Formula & Symmetry & Case & Functional & Remark & Result \\
\hline
Si14H24Ag2F4O4S4 & P-1 & - & ML-r2SCAN+rVV10 & - & bulk modulus B 11.6 GPa \\
Hf3Ta2TiMo2Au & Pm, #6 & - & ML-DFT (r2SCAN) & - & bulk modulus B 167 GPa \\
bilayer of HfNBr & - & - & ML-r2SCAN+rVV10 & this method failed a lab check & interlayer separation energy 0.254 J/m² \\
Mn2SiBiTe4O13 & C2, #5 & - & ML-hybrid DFT (HSE06) & - & estimated VBM–CBM gap 3.46 eV \\
K4As2Se5 & Cm & - & ML-r2SCAN+rVV10 & - & hole effective mass 2.84 m₀ \\
intermetallic NiPdSn2 & Pmc2_1, #26 & - & ML-DFT (r2SCAN) & - & ωp 5.12 eV \\
orthorhombic MgSnN2 & - & (110)-oriented surface, from the bulk band edges & ML-DFT (r2SCAN) & - & ionization potential 5.54 eV \\
U3Ta2Al3Pt6W4 & P4, #75 & - & ML-DFT (r2SCAN) & - & ωp 1.84 eV \\
ZrC2Se6 & P4_2/mnm, #136 & (110)-oriented surface & an ML model of the study of adsorption in HSE06 (starting from r2SCAN's structures) & - & Ead of H using HSE06 0.28 eV \\
amorphous germanium-arsenic-tellurium-selenium (34 at.% Ge, 27 at.% As, 16 at.% Te and 23 at.% Se) & - & - & ML-r2SCAN with HSE06's shift & a learned potential made the glass; this method failed a lab check & estimated E_Tauc 0.70 eV \\
Zn2CdS3 (zinc cadmium sulfide) & Cc, #9 & migration of the Cd interstitial, ion charge: 2, path: the easiest & ML-r2SCAN+rVV10 on a learned potential's paths & - & migration barrier Em 0.51 eV \\
a-SiTiO$_{x}$ (Si:Ti = 90:10) & - & - & an ML model of a learned potential & - & mass density ρm 2.22 g/cm³ \\
amorphous In/Ta-doped ZnO (13 cation % In and 3 cation % Ta) & - & - & ML-r2SCAN+rVV10 & a learned potential made the glass & modulus of elasticity 94 GPa \\
Li5AgSb2 (lithium silver antimonide) & P-4m2, #115 & (201)-oriented surface, from the bulk band edges & ML-r2SCAN+rVV10 & - & ionization potential 3.57 eV \\
NaTaO3 (sodium tantalum oxide) & R-3c, #167 & - & ML-B3LYP & - & optical dielectric constant 4.34 \\
Hf2ZnRhO6 & P21/c & neutral Hf vacancy, Hf-rich & ML-DFT (r2SCAN) & - & defect formation energy 8.71 eV \\